Q: What does ML-r2SCAN+rVV10 give for a neutral selenium vacancy (Vac_Se) in LiV2FeSe6 (P-3m1, #164) (selenium-rich environment)?
A: The E_f is 1.19 eV.

Q: What does ML-HSE06 hybrid DFT give for a neutral tellurium vacancy (VTe) in KAgTe (P4/nmm, #129) (tellurium-rich environment)?
A: The E_f is 2.48 eV.

Task: estimate the ML-r2SCAN meta-GGA result for a neutral Ge vacancy in Fe14CoGe (Cmmm) (Ge-rich).
Answer: E_f 2.30 eV

Q: What does ML-r2SCAN meta-GGA give for a neutral strontium vacancy (VSr) in SrIn2 (P6_3/mmc, #194) (strontium-rich environment)?
A: The E_f is 2.01 eV.